Surrogate-model predictions

| Crystal | Case | Theory | Result |
|---|---|---|---|
| rutile germania | interstitial Sb (Sb_i) diffusion, 5+ charge state | ML-r2SCAN | migration barrier 2.1 eV |
| CuAu-I ordered InGaAs2 | C incorporated on the As sublattice next to C incorporated on the In sublattice, an ordered alloy | ML-HSE06 | complex binding energy for C_As⁻ + C_In⁺ → (C_As-C_In)⁰ (> 0 is attractive) 0.28 eV |